Output of a DFT surrogate for known or invented materials

orthorhombic Sr2Mn2O5 (Pbam) / ML-r2SCAN+U+rVV10 / magnetisation: 0.001 T
amorphous HfO2-ZrO2-SiO2-TiO2 (33 mol% ZrO2, 18 mol% SiO2 and 10 mol% TiO2, balance HfO2) / ML-r2SCAN with HSE06's shift (remark: a learned potential made the glass; this method failed a lab check) / refractive index at 633 nm: 2.040
Fr6Ca7Sc3H29 (C2/c) / ML-r2SCAN + spin-orbit coupling / valence spin splitting: 0.00 meV
monoclinic N6H6O2W (P21/c) / ML-r2SCAN+rVV10 / estimated least direct gap: 3.66 eV
orthorhombic Hg10H18AuClCuN4O4 (C2221) / ML-r2SCAN+rVV10 shifted to the HSE06 gap / Abbe number: 11.0
tetragonal Y3Zr10Sc2Zn8Rh (P4/mmm) / ML-r²SCAN / elastic constant (C11): 140 GPa
triclinic PtMn2(PO4)3 (P-1) / ML-r2SCAN+U / magnetic moment: 0.002 μB/atom
monoclinic Ca11Al14O32 (C2), hydrogen interstitial, growth conditions most conducive to defect formation / ML-r2SCAN with HSE06 band edges (remark: further charges may be stable) / formation energy with Fermi level at valence band top (charge +1): -2.16 eV
Ca2Sb8S3O11 (C2/m), (10-1) surface / ML-r²SCAN / estimated gap at face: 1.80 eV
cubic LiTl(111)/monoclinic V2O5(001) stack / ML-r2SCAN+rVV10 / interface dipole: -4.16 eV
trigonal PbYSbO6 (P-31c) / ML-r2SCAN+U / elastic constant (C11): 271 GPa
Sc3TaZnPd9Ru (P3m1) / ML-r²SCAN / resistivity times mean free path along best axis: 19.6 ×10⁻¹⁶ Ω m²
tetragonal Ag6TaNbS8 (P-4m2) / ML-r²SCAN / electron mass (in the ab plane): 1.49 m_e
trigonal Er2S (P-3m1) / ML-r2SCAN+rVV10 / Debye temperature: 257 K
tetragonal BaGaInS4 (P4/nbm) / ML-HSE / electronic polarisability: 24.2 Å³ per formula unit
cubic Ta4GeC2Ga (F-43m) / ML-r²SCAN / unscreened plasma energy of free electrons: 4.08 eV
La4Al4Br5 (C2/m) / ML-r2SCAN+rVV10 / mean sound speed: 2.32 km/s
orthorhombic CdInCrS4 (Imma) / ML-r2SCAN+rVV10 and r2SCAN / strongest infrared line: 268 cm-1
tetragonal RaBa(O2)2 (P4/nmm) / ML-r2SCAN+rVV10 / cohesive energy: 4.64 eV/atom
monoclinic CaSbS2I (C2/m), T = 300 K / ML-r2SCAN+rVV10 / heat capacity weighted anharmonic linewidth percent of frequency: 4.17
tetragonal LaCo2Al2 (I4/mmm) / ML-r²SCAN / interband ε2 (3 eV): 11.8
rhombohedral SrNi(SnO3)2 (R-3) / ML-r2SCAN+U / volume: 14.0 Å³/atom
tetragonal Cs2RuOCl5 (I4mm) / ML-r2SCAN+rVV10 / estimated band gap with spin-orbit coupling: 1.03 eV
CsKRbPtO4 (I-4m2) / ML-HSE / electronic polarisability: 18.0 Å³ per formula unit